Estimated by a model fitted to DFT

| Compound | Space group | System | Theory | Result |
|---|---|---|---|---|
| cubic yttrium oxide | Ia$\bar{3}$, No. 206 | $\mathrm{O_{i}}$-$\mathrm{Ag_{Y}}$ pair | ML-estimated HSE06 | binding energy (positive if they attract) (Ag_Y(-2) + O_i(0) → Ag_Y–O_i(-2)) 0.42 eV |
| alpha-alumina | R$\bar{3}$c, No. 167 | $\mathrm{O_{i}}$-$\mathrm{Sc_{Al}}$ pair | ML-predicted HSE06 | binding energy (positive if they attract) (Sc_Al(+1) + O_i(+1) → Sc_Al–O_i(+2)) 0.55 eV |
| diamond cubic silicon | - | $\mathrm{Cu_{i}}$-$\mathrm{Cl_{Si}}$ pair | ML-HSE06 | binding energy (positive if they attract) (between neutral defects) 1.44 eV |
| hexagonal La2O3 | P-3m1 | C on La's site next to F on O's site | ML-HSE06 | binding energy (positive if they attract) (between neutral defects) 2.34 eV |
| diamond-cubic Ge | Fd-3m | interstitial Cu next to interstitial H | ML-predicted HSE06 | binding energy (positive if they attract) (Cu_i(+1) + H_i(-1) → Cu_i–H_i(0)) 1 eV |
| rutile tin dioxide | - | $\mathrm{Zn_{Sn}}$-$\mathrm{Te_{O}}$ pair | ML-estimated HSE06 | binding energy (positive if they attract) (Te_O(0) + Zn_Sn(-2) → Te_O–Zn_Sn(-2)) 0.9 eV |
| monoclinic HfZrO$_4$ (HZO) | Pc, No. 7 | $\mathrm{Sc_{Hf}}$-$\mathrm{Re_{Zr}}$ pair, ordered alloy structure | estimated HSE06 | binding energy (positive if they attract) (Re_Zr(+3) + Sc_Hf(-1) → Re_Zr–Sc_Hf(+2)) 0.58 eV |
| cubic diamond (carbon) | - | $\mathrm{Zn_{C}}$-$\mathrm{N_{C}}$ pair | ML-HSE06 | binding energy (positive if they attract) (N_C(+1) + Zn_C(0) → N_C–Zn_C(+1)) 2.66 eV |